| formula | method | remark | eWF [eV] |
|---|---|---|---|
| Ru3Os on amorphous HfSiO4 with 7 O/nm² between them | ML-r²SCAN | a learned potential made the glass; this method failed a lab check | 5.82 |